Learned estimates of DFT results (not calculations).

When Si17H20F2N4O3S (space group P1) is calculated with ML-r2SCAN+rVV10, the average electron effective mass is 2.66 m_0. We ran ML-r2SCAN on the Al–Ni antisite pair in Y3NiAlS7 (space group P63) (charge: 0) and found that its energy cost of swapping two nearby atoms is 1.35 eV. We ran ML-r2SCAN+rVV10 on the neutral germanium vacancy (VGe) in ThGeTe4 (space group Cmc21) (Ge-rich) and found that its ΔEf is 1.44 eV. We ran ML-HSE06 on W on Nb's site in InNbO4 (space group P2/c) (remark: further charges may be stable) and found that its (+/0) charge transition level above the VBM is 3.86 eV.